Estimates, from a fitted model

For each compound: ML-estimated highest Raman-active frequency [wavenumbers]; ML-estimated Debye temperature [kelvin]; ML-estimated volume per atom [Å³]; ML-estimated enthalpy of formation [eV atom⁻¹]
orthorhombic BaIr₂B₂O₈ (space group Pnma), 1177 330 12.13 -1.97
Na4CdP2 (space group R-3m), 339 270 26.6 -0.45
Cu₄GeO₆, 744 380 11.31 -1.08
aluminium monoselenide, 445 240 24.3 -0.98
Ga₄Eu₃As₆, 243 250 24.3 -0.89
Ba₀.₉₈Fe₀.₈Ru₃.₂Sb₁₂.₀₈, 249 270 24.0 -0.30
EuHO, 1148 310 14.32 -2.14
KTaTi₃O₉, 941 440 13.64 -3.14